{"compound": "cubic scandium trialuminide (110)/monoclinic bismuth scandate (010)", "method": "ML-r2SCAN+rVV10", "remark": "this method failed a lab check", "work of separation [J/m²]": 2.5}
{"compound": "Pm-3m TmIn3(100) on I-42d CuBS2(103)", "method": "ML-r2SCAN+rVV10", "remark": "this method failed a lab check", "work of separation [J/m²]": 1.4}
{"compound": "P63/mmc Cr2AlC(0001) on C2/m TiO(20-1)", "method": "ML-r2SCAN+rVV10", "remark": "this method failed a lab check", "work of separation [J/m²]": 3.3}
{"compound": "hexagonal close-packed osmium(0001)/orthorhombic Na2PtO2(011)", "method": "ML-r2SCAN+rVV10", "remark": "this method failed a lab check", "work of separation [J/m²]": 0.8}
{"compound": "Fm-3m Pt(111) on P63/mmc Tl(0001), fit 4", "method": "ML-r2SCAN+rVV10", "remark": "this method failed a lab check", "work of separation [J/m²]": 2.6}
{"compound": "ε-Cu15Si4(100)/orthorhombic thallium(III) fluoride (010)", "method": "ML-r2SCAN+rVV10", "remark": "this method failed a lab check", "work of separation [J/m²]": 2.2}
{"compound": "Pm-3m YAg(100) on P-4m2 Ga2AsP(100) [zincblende (110)]", "method": "ML-r2SCAN+rVV10", "remark": "this method failed a lab check", "work of separation [J/m²]": 2.5}
{"compound": "trigonal hafnium disulfide (0001)/cubic silicon(111)", "method": "ML-r2SCAN+rVV10", "remark": "this method failed a lab check", "work of separation [J/m²]": 1.0}